Sr2GdTaS6 (P21/c)
functional: ML-r2SCAN shifted to the HSE06 gap
optical constant n at 589 nm: 3.3

BaCa2MnS4 (Cmcm)
functional: ML-r2SCAN+rVV10 shifted to the HSE06 gap
optical constant n at 589 nm: 2.3

CsRb2Co3(P2O7)2Cl (P2/c)
functional: ML-r2SCAN+U shifted to the HSE06 gap
optical constant n at 589 nm: 1.6

H8C10SN4 (P-1)
functional: ML-r2SCAN+rVV10 shifted to the HSE06 gap
optical constant n at 589 nm: 2.0